Machine-learned estimates follow: all values approximate what the named method would give, and none is a calculation or measurement. Some random noise has been added.

ML-HSE06 puts the binding energy Eb for neutral defects (> 0 is attractive) for Au on Ge's site next to interstitial Ag in zinc-blende SiGe (F-43m, an ordered alloy) at 1.7 eV.
With exchange and correlation described by ML-r2SCAN, the work of separation after relaxation for Pd(111) on NbN(001) with 1/2 ML of oxygen trapped beneath the film (remark: not checked against measurements) is 1.0 J m⁻².
The ML-r2SCAN+rVV10 data give the relaxed interfacial work of separation for the Sb(0001)/La2O3(0001) stack with a sheet density of 4.2e14 fluorine atoms per cm² between the layers (remark: this method failed a lab check: a work of adhesion's change between two substrates) as about 0.8 J m⁻².
Entry for the tantalum–ruthenium complex (Ta_Si–Ru_i) in Si: ML-HSE06 E_bind (positive means attraction) for neutral defects = 1.8 eV.
The predicted segregation energy per dopant atom for YTe on Si(111) with substitutional antimony on the Si site at the interface (remark: an idealized interface), using ML-r2SCAN, is -1.8 eV.
For the copper-copper pair (Cu_i–Cu_Al) in theta-aluminum oxide, the ML-HSE06 Eb (neutral pair from neutral constituents, energy cost of separating the pair) is 5.51 eV.
Checked the ML-r2SCAN relaxed work of adhesion for the Sb(0001)-on-Si-terminated W5Si3(110) interface carrying fluorine at 8.2 atoms per nm² (remark: not checked against measurements) and got 0.0 J m⁻².
According to ML-HSE06, the trapping energy (energy released when the neutral cluster binds one more neutral interstitial) for a single boron interstitial trapped by a vacancy decorated with four Si on adjacent substitutional sites in Ge (germanium) equals 6.19 eV.
With the ML-HSE06 functional, the binding energy (positive if they attract) (between neutral defects) for the complex formed by a Zr dopant on a Sr site and a Pd interstitial in antiferrodistortive TiSrO3 works out to 2.40 eV.
The predicted interfacial work of separation for Pb(111) bonded to Hf-terminated HfB2(0001) with hydrogen impurities at 5.2e14 cm⁻² in between (remark: this method has passed no lab check, and failed one on pairs that react), using ML-r2SCAN+rVV10, is 1.8 J m⁻².
As for the vacancy-centred As2Te2V cluster in diamond-cubic germanium, the overall cluster binding energy (all species neutral, positive when more stable than the fully separated parts) with ML-HSE06 comes out at about 7.72 eV.
Turning to single-layer WS2 with one palladium atom adsorbed on the sheet sitting right next to a single zinc adatom, the ML-HSE06 binding energy (energy released when two neutral defects form a neutral pair) amounts to 2.04 eV.
With ML-r2SCAN, the interface segregation energy for an extra zirconium atom between lattice sites sitting between the amorphous ScTaO4 film and the SiGe(001) surface (remark: an idealized interface; a learned potential made the glass) is -4.9 eV.
The ML-r2SCAN+rVV10 result for the relaxed work of separation (cost per unit area of detaching the film, with the impurity on the more favourable face) of the TiN(001)/SrF2(110) boundary decorated with sulfur at a dose of 9.2e14 cm^-2 (remark: this method failed a lab check: a work of adhesion's change between two substrates) is 0.6 J m⁻².
